Estimated by a model fitted to DFT

Y2Si2O7 (110) with a Sc (0001) overlayer | surrogate r2SCAN+rVV10 (remark: this method failed a lab check: a work of adhesion's change between two substrates) | W_sep 1.7 J/m²